ML-r2SCAN+rVV10 gives a (110)-oriented cubic Pr₂NiP₆ surface in Fm3̄m, no. 225 a surface energy of 0.96 J m-2.

ML-r2SCAN+rVV10 predicts that a film of orthorhombic TcP₃(100) on cubic ZnS(100), coincidence cell 2 (remark: this method failed a lab check) has a work of separation (WoS) of 1.11 J m-2.

ML-r²SCAN gives triclinic Mg₈Zn₇SnTe₄Se₁₂ in P1, no. 1 an electronic part of the relative permittivity at the r²SCAN level of 5.76.

ML-HSE06 gives K on Ba's site in Ba3In2P4 in C2/c (remark: further charges may be stable) an acceptor ionization energy (1-/0) of 0.01 eV.

ML-r2SCAN+rVV10 gives cubic ordered In₀.₇₅Al₀.₂₅Sb in P4̄3m, no. 215 an estimated band-gap energy of 0.60 eV.

ML-r2SCAN+rVV10, without spin-orbit coupling, over all directions gives tetragonal OsOCl₃ in P4₂/mnm, no. 136 an electron effective mass of 2.55 m0.

ML-HSE06 predicts that KTlCuO3 in C2/c has an estimated band-gap energy of 1.99 eV.

ML-r2SCAN+rVV10 gives Bi2Se3S in P3m1 an electron effective mass of 0.249 m0.

ML-r²SCAN predicts that monoclinic FeRh₄As in P2₁/m, no. 11 has a bulk elastic modulus of 214 GPa.

ML-r2SCAN with HSE06 band edges gives W_Ta in monoclinic TaON in P2₁/c, no. 14 (in the growth limit that most favours this defect) (remark: further charges may be stable) an energy of defect formation with the Fermi level at the gap centre of 0.40 eV.

ML-r²SCAN predicts that orthorhombic Ac₂Cr₅InGe₅ in Cmm2, no. 35 has an E_f of -0.34 eV atom⁻¹.

ML-r²SCAN gives a CrAu/SiO₂ stack (remark: a learned potential made the glass; this method failed a lab check) an eWF of 4.41 eV.